Machine-learning estimates, not calculations

Formula & Functional & Remark & Work of separation [J/m²] \\
\hline
R-3m PdCoO2(01-12) on Pm-3n Mo3Ga(110) & estimated r2SCAN+rVV10 & - & 3.2 \\
Mg$_{4}$Ta$_{2}$O$_{9}$(0001) [P-3c1] covered by V$_{2}$C(010) [Pbcn] & estimated r2SCAN+rVV10 & this method failed a lab check: work of separation & 1.5 \\
I41md NbP(101) on Fm-3m Co(111) & estimated r2SCAN+rVV10 & - & 3.8 \\
Nb(110) [Im-3m] covered by Fe$_{3}$Al$_{2}$Si$_{4}$(010) [Cmcm] & estimated r2SCAN+rVV10 & - & 3.8 \\
Ba$_{4}$Sb$_{2}$O(001) [I4/mmm] covered by Cu(111) [Fm-3m] & estimated r2SCAN+rVV10 & this method failed a lab check: work of separation & 1.1 \\
Fddd TiSi2(010) on Fm-3m Li2O(111) & estimated r2SCAN+rVV10 & this method failed a lab check: work of separation & 0.4 \\
Os(10-10) [P6$_{3}$/mmc] covered by MoC(10-10) [P-6m2] & estimated r2SCAN+rVV10 & - & 5.7 \\
Pnnm Zr2Se(010) on P63/mmc Tm(10-11) & estimated r2SCAN+rVV10 & - & 2.8 \\
Pt$_{2}$Ge(10-10) [P-62m] covered by TiIr$_{3}$(100) [Pm-3m] & estimated r2SCAN+rVV10 & - & 4.9 \\
P63/mmc Tc(0001) on Pm-3m RbCaF3(100) & estimated r2SCAN+rVV10 & this method failed a lab check: work of separation & 0.7 \\
Ta-terminated TaB$_{2}$(0001)/Sr(111) interface & estimated r2SCAN+rVV10 & this method has passed no lab check, and failed one on pairs that react & 2 \\
Im-3m V(100) on P63/mcm Y5Ge3(10-10) & estimated r2SCAN+rVV10 & - & 2.8 \\